Q: What does ML-r2SCAN+rVV10 and r2SCAN give for Cs4InGaTe7Se2 in Cc?
A: The hydrostatic charge coefficient dh (absolute value) is 2.86 pC/N.

Q: What does ML-r2SCAN+rVV10 and r2SCAN give for Cs2Rb2ZrTe4 in C222?
A: The hydrostatic charge coefficient dh (absolute value) is 0.38 pC/N.

Q: What does ML-r²SCAN give for rhombohedral YLa2ScO6 in R3?
A: The hydrostatic charge coefficient dh (absolute value) is 10.17 pC/N.

Q: What does ML-r²SCAN give for trigonal PbHg2F6 in P321?
A: The hydrostatic charge coefficient dh (absolute value) is 0.00 pC/N.

Q: What does ML-r²SCAN give for orthorhombic Ba3Ga4P9N21 in Pna2_1?
A: The hydrostatic charge coefficient dh (absolute value) is 0.52 pC/N.

Task: estimate the ML-r²SCAN result for cubic BeMgNiH4 in P2_13.
Answer: hydrostatic charge coefficient dh (absolute value) 0.03 pC/N

Task: estimate the ML-r²SCAN result for orthorhombic Ag2CdSiSe4 in Pna2_1.
Answer: hydrostatic charge coefficient dh (absolute value) 0.91 pC/N

Task: estimate the ML-r2SCAN+rVV10 and r2SCAN result for Mg15TiS17 in Pmm2.
Answer: hydrostatic charge coefficient dh (absolute value) 0.83 pC/N

Task: estimate the ML-r2SCAN+rVV10 and r2SCAN result for Ca2ScAlSe5 in Cmc21.
Answer: hydrostatic charge coefficient dh (absolute value) 8.44 pC/N

Task: estimate the ML-r2SCAN+rVV10 and r2SCAN result for rhombohedral CaZnTeSe in R32.
Answer: hydrostatic charge coefficient dh (absolute value) 0.68 pC/N

Task: estimate the ML-r²SCAN result for monoclinic Cu2CdSiSeO3 in Cm.
Answer: hydrostatic charge coefficient dh (absolute value) 3.18 pC/N

Q: What does ML-r2SCAN+rVV10 and r2SCAN give for AgCdAlS3 in Cm?
A: The hydrostatic charge coefficient dh (absolute value) is 0.60 pC/N.

Q: What does ML-r2SCAN+U and HSE06 give for orthorhombic Sr2Al2O5 in Ima2?
A: The hydrostatic charge coefficient dh (absolute value) is 0.96 pC/N.

Task: estimate the ML-r2SCAN+U+rVV10 and HSE06 result for triclinic Sm2Co3Mo5Se3O25 in P1.
Answer: hydrostatic charge coefficient dh (absolute value) 3.67 pC/N

Task: estimate the ML-r²SCAN result for Sr8CdAg2Ge3S14 in C2.
Answer: hydrostatic charge coefficient dh (absolute value) 2.29 pC/N

Task: estimate the ML-r²SCAN result for orthorhombic calcium pyrotantalate in Cmc2_1.
Answer: hydrostatic charge coefficient dh (absolute value) 2.47 pC/N

Q: What does ML-r²SCAN give for orthorhombic Ag2CdWSe4 in Pmn2_1?
A: The hydrostatic charge coefficient dh (absolute value) is 1.15 pC/N.

Task: estimate the ML-r2SCAN+rVV10 and r2SCAN result for monoclinic In2AlAs3 in Cc.
Answer: hydrostatic charge coefficient dh (absolute value) 0.11 pC/N

Q: What does ML-r2SCAN+rVV10 and r2SCAN give for rhombohedral Rb7S10 in R32?
A: The hydrostatic charge coefficient dh (absolute value) is 0.24 pC/N.

Q: What does ML-r2SCAN+U and HSE06 give for hexagonal Fr3MnCr3F14 in P-62m?
A: The hydrostatic charge coefficient dh (absolute value) is 0.22 pC/N.

Task: estimate the ML-r2SCAN+rVV10 and r2SCAN result for BaCaTeSe in R3m.
Answer: hydrostatic charge coefficient dh (absolute value) 0.48 pC/N

Task: estimate the ML-r²SCAN result for tetragonal Ag2CdSiS4 in I-42m.
Answer: hydrostatic charge coefficient dh (absolute value) 0.01 pC/N

Q: What does ML-r²SCAN give for hexagonal Sr3Ti3Cu4O11 in P6_3mc?
A: The hydrostatic charge coefficient dh (absolute value) is 2.26 pC/N.

Q: What does ML-r²SCAN give for ScGa3N4 in Cm?
A: The hydrostatic charge coefficient dh (absolute value) is 0.51 pC/N.